Learned estimates of DFT results for known or invented materials (not calculations).

When Sc$_{5}$Si$_{3}$ (space group I4/mcm, tetragonal) is calculated with ML-r²SCAN, the width of the hyperbolic region is 0.00 eV.